Approximate values from a learned model for known or invented materials (not simulated directly).

Within ML-r²SCAN+rVV10, hexagonal sodium vanadium selenide NaVSe2 (P63/mmc, No. 194) (temperature: 300) is found to have an isotopically pure average lattice thermal conductivity at room temperature (r2SCAN, BTE) of 5.6 W/mK. Within ML-HSE06 hybrid DFT, amorphous Si54Y37Mg9 oxynitride with 15% N (remark: a learned potential made the glass) is found to have a predicted bandgap energy with band tails included of 4.78 eV. Within ML-r²SCAN with HSE06 band edges, Li_Y in trigonal O6RhTeY (P-31c, No. 163) (remark: further charges may be stable) is found to have an ε(-/0) − Ev of 0.89 eV. tetragonal erbium nickel hydride Er2NiH6 (I4/mmm, No. 139) was studied in ML-r2SCAN meta-GGA, where its shear modulus μ equals 57 GPa. The (201) surface of Y8RhSe7 (Cmmm) was studied in ML-r²SCAN+D4, where its surface energy per unit area equals 0.74 J/m². Within ML-r²SCAN+rVV10 with HSE06 band edges, P63/mmc Mg(10-10) on Fm-3m PbS(111) (remark: this method failed a lab check) is found to have an Ec − EF at the interface of -0.29 eV. Within ML-r²SCAN with hybrid band edges, GaN covered by a-Ti0.7Zr0.3O2 (remark: a learned potential made the glass; this method failed a lab check) is found to have a CBO (barrier for electrons) of 0.72 eV. monoclinic francium potassium hydride FrK4H5 (C2/m, No. 12) was studied in ML-r²SCAN+rVV10, where its effective mass of a hole (m*h) equals 1.77 m_0.